Estimates, from a fitted model

# ML-estimated band gap [eV]; ML-estimated compression modulus [GPa]; ML-estimated volume per atom [Å³ per atom]; ML-estimated highest phonon frequency [wavenumbers]; ML-estimated melting point [K]
MgMn2In2PbO8, 2.0 149 12.08 690 1616
Fe0.3135Pt0.0165VSe2, 0.42 67 18.68 310 1297
RbInSe3O8, 4.5 26.6 16.44 850 947
CsTi1.68Mo0.32O6, 3.0 78 15.30 970 1351
AlSb0.08As0.92, 2.0 73 23.2 380 1759
Be2B0.75Bi0.25O5H3, 4.5 55 8.92 3100 979
Ca3.5Tb0.5Bi3, 0.33 41.5 31.7 200 1605
Ti0.71Co0.29O2, 1.9 176 10.67 790 1634
RbSe5SiTa, 1.6 21.1 28.1 480 1141
Ba0.9Sr0.1La2ZnO5, 4.7 114 15.24 630 1986
CsCl0.75Br0.25, 7.6 17.6 36.6 110 892
BaSn0.4HgGe0.6S4, 2.9 34.7 26.7 430 1189
Mg0.05Cd2.95Se4, 1.5 40.0 27.0 240 1099
AlAuO3 [R-3c], 2.7 179 10.43 730 1447
CrBiSe3, 0.38 45.4 23.4 250 1173
RbYHgSe3, 2.4 30.8 29.2 230 1235
Pr3WO6Br2.9I0.1, 3.2 85 17.12 760 1652
Ba2GeSe2As2, 1.3 33.1 29.5 300 1351
CrMoO6Ta, 1.5 197 10.88 850 2008
Ca0.1Ta2V2Hg0.9O11, 2.5 89 14.77 1000 1516
Ga1.85Cu0.3Se2.7, 1.9 46.8 23.8 280 1296
CsIn0.92Al0.08S2, 3.3 23.6 31.8 410 1168
Cu1.97Zn0.98Ge0.09Si0.9207Sn0.0093Se4 [#31], 2.0 74 21.3 420 1252
Zn1.01Se0.9S0.1, 2.7 66 22.4 280 1693